| crystal | symmetry | system | functional | remark | result |
|---|---|---|---|---|---|
| Hf6TiMnCrIr11 | Pmm2 | - | ML-r²SCAN | - | bulk modulus B 238 GPa |
| ordered Na1.5Rb0.5O | Ibam, orthorhombic | H interstitial (H_i) | ML-r²SCAN with HSE06 band edges | further charges may be stable | ε(0/1-) − E_v 3.10 eV |
| CaGeO3 | P-1 | neutral O vacancy, O-rich | ML-r²SCAN | - | E_form 3.32 eV |
| Sn2Sb2Te5 | P-3m1, trigonal | - | ML-HSE06 | - | predicted band gap E_g 0.23 eV |
| orthorhombic Ba2In2O5 | - | - | ML-DD-r²SCANH with spin-orbit coupling | - | predicted band gap E_g 2.98 eV |
| a-Ge29Se29As25Te17 | - | - | ML-r²SCAN with HSE06's shift | a learned potential made the glass; this method failed a lab check | predicted E_g (Tauc) 0.86 eV |
| monolayer GaSe on TiN(100) | - | - | ML-r²SCAN+rVV10 | - | work of separation without relaxation 0.59 J/m² |
| Ca3ScN3(001) | Cmcm, orthorhombic | from the bulk band edges | ML-r²SCAN | - | valence band maximum below the vacuum level 3.15 eV |
| PmAgBi2(100) | Pbam, orthorhombic | - | ML-r²SCAN+rVV10 | - | surface energy per unit area 0.90 J/m² |
| Rb4Tl4Sn4Te4AsS7 | Ccce, orthorhombic | - | ML-r²SCAN+rVV10 | - | predicted band gap E_g 0.13 eV |
| RbSO4F | P-1, triclinic | - | ML-HSE06 | - | predicted band gap E_g 5.31 eV |
| BaAs2O4(100) | Cmcm, orthorhombic | from the bulk band edges | ML-HSE06 | - | valence band maximum below the vacuum level 5.51 eV |
| WRe3 | P6_3/mmc, hexagonal | - | ML-r²SCAN | without LO-TO splitting | highest phonon wavenumber at q = 0 (without LO–TO splitting) 211 cm^-1 |
| MgCuPb12 | I-43d, cubic | - | ML-r²SCAN | - | ΔE_f 0.07 eV atom⁻¹ |
| NbCo4Ni(111) | F-43m, cubic | - | an ML model of the study of adsorption in HSE06 (starting from r²SCAN's structures) | - | E_ad of H using HSE06 -0.84 eV |
| Cu3Au(111)/SiC(11−20) (4H structure) interface | - | - | ML-r²SCAN+rVV10 with HSE06 band edges | - | n-type SBH 1.62 eV |